## BeCO<sub>3</sub> (R-3), neutral O vacancy, at the O-rich extreme
ML-DFT-r2SCAN results
ΔE<sub>f</sub>: 5.0 eV